Neural-network predictions for real and hypothetical materials (not first-principles results)

Formula, Space group, Theory, Predicted VBM–CBM gap [eV]
YPd4AgHg, "I-4m2, no. 119", ML-r2SCAN meta-GGA, 0.00